Approximate values: calculated results with some random noise added.

Next is a vacancy of B next to a vacancy of N in BN (F-43m) (remark: v_N can rearrange into a lower defect), where approximate r2SCAN puts the binding energy (positive if they attract) (v_B(0) + v_N(+2) → v_B–v_N(+2)) at 2.6 eV.
For the Be-Mg pair (Be<sub>Al</sub>–Mg<sub>Al</sub>) in 2H-AlN, the binding energy (positive if they attract) (Fermi level at the valence band's top) expected from approximate HSE06 is about 0.4 eV.
Result for the Al-Ge pair (Al<sub>Ga</sub>–Ge<sub>Ga</sub>) in β-Ga<sub>2</sub>O<sub>3</sub> (C2/m), approximate HSE06 level, binding energy (positive if they attract) (Fermi level at the host's own trapped hole's level): about -0.25 eV.
Using approximate HSE06, we find that the binding energy (positive if they attract) (Fermi level at mid-gap) for the Ge-In pair (Ge<sub>Ga</sub>–In<sub>Ga</sub>) in monoclinic Ga<sub>2</sub>O<sub>3</sub> is about 0.2 eV.
Note on the N-Ti pair (N<sub>O</sub>–Ti<sub>In</sub>) in cubic In<sub>2</sub>O<sub>3</sub> (remark: N_O–Ti_In(+5) may not be converged): binding energy (positive if they attract) (N_O(+4) + Ti_In(+1) → N_O–Ti_In(+5)) with approximate r2SCAN is about -1.40 eV.
Approximate HSE06 predicts the binding energy (positive if they attract) (Fermi level at mid-gap) for the In-H pair (In<sub>Sn</sub>–H<sub>i</sub>) in rutile SnO<sub>2</sub> (P4<sub>2</sub>/mnm) to be 0.63 eV.
The value we adopt for the approximate HSE06 binding energy (positive if they attract) (Fermi level at mid-gap) of the Cl-Nb pair (Cl<sub>S</sub>–Nb<sub>Mo</sub>) in molybdenite (MoS<sub>2</sub>) (P6<sub>3</sub>/mmc) is about 0.70 eV.
For the B-N pair (B<sub>Si</sub>–N<sub>O</sub>) in sinoite (Si<sub>2</sub>N<sub>2</sub>O), the approximate PBE0 binding energy (positive if they attract) (B_Si(-1) + N_O(-1) → B_Si–N_O(-2)) is about -1.38 eV.
For reference, the approximate PBE0 binding energy (positive if they attract) (Li_Ga(0) + S_O(+4) → Li_Ga–S_O(+4)) for the Li-S pair (Li<sub>Ga</sub>–S<sub>O</sub>) in β-Ga<sub>2</sub>O<sub>3</sub> (C2/m) (remark: Li_Ga–S_O(+4) has rearranged away from the named sites; S_O(+4) may not be converged; the host may rearrange around S_O(+4)) is 6.94 eV.
Our approximate r2SCAN estimate of the binding energy (positive if they attract) (Mg_Si(-2) + F_i(+1) → Mg_Si–F_i(-1)) for the Mg-F pair (Mg<sub>Si</sub>–F<sub>i</sub>) in 4H-SiC is 2.3 eV.
The entry for the Be-Mg pair (Be<sub>C</sub>–Mg<sub>C</sub>) in cubic diamond (C) records the approximate HSE06 binding energy (positive if they attract) (Be_C(0) + Mg_C(+1) → Be_C–Mg_C(+1)) as about 5.48 eV.
Approximate HSE06 binding energy (positive if they attract) (N_O(-1) + Sc_Hf(-1) → N_O–Sc_Hf(-2)) for the N-Sc pair (N<sub>O</sub>–Sc<sub>Hf</sub>) in HfO<sub>2</sub> (Pca2<sub>1</sub>): about -0.35 eV.
Within the approximate PBE0 approximation, the binding energy (positive if they attract) (F_O(+1) + H_i(+1) → F_O–H_i(+2)) for the F-H pair (F<sub>O</sub>–H<sub>i</sub>) in cubic Y<sub>2</sub>O<sub>3</sub> takes the value about 0.0 eV.
With the approximate HSE06 functional, the binding energy (positive if they attract) (v_O(0) + v_O(0) → v_O–v_O(0)) for the vacancy-vacancy pair (V<sub>O</sub>–V<sub>O</sub>) in zircon-type ZrSiO<sub>4</sub> works out to about 0.54 eV.
Note that the approximate HSE06 binding energy (positive if they attract) (Fermi level at mid-gap) for the H-H pair (H<sub>i</sub>–H<sub>i</sub>) in cubic CdTe is about 1.69 eV.
